A fitted model's guesses for materials that may not exist (not calculations):

| Compound | Method | Valence offset (film less substrate) [eV] |
|---|---|---|
| orthorhombic CsCuO(110)/cubic GaP(110) heterojunction | ML-r2SCAN+rVV10 with HSE06 band edges | 1.21 |
| monoclinic SrGeO3(10-1)/tetragonal PtS(110) heterojunction, lattice match 2 | ML-r2SCAN+rVV10 with HSE06 band edges | -3.00 |
| cubic Na2Se(110)/orthorhombic Sr2Ta2O7(010) heterojunction | ML-r2SCAN+rVV10 with HSE06 band edges | 2.37 |
| layered perovskite Ca3Ti2O7(100)/PbHfO3(100) [P4mm] heterojunction | ML-r2SCAN+rVV10 with HSE06 band edges | -1.12 |
| B1 CdO(100)/monoclinic La2SiO5(010) heterojunction | ML-r2SCAN+rVV10 with HSE06 band edges | 0.78 |
| rhombohedral La2GeI2(0001)/trigonal SrMg2As2(0001) heterojunction | ML-r2SCAN+rVV10 with HSE06 band edges | -0.68 |
| cubic ZnTe(110)/InSe(0001) [P63/mmc] heterojunction | ML-r2SCAN+rVV10 with HSE06 band edges | 0.30 |
| P42/mnm TiO2(100) on P42/mmc PtS(101) | ML-r2SCAN+rVV10 with HSE06 band edges | -2.33 |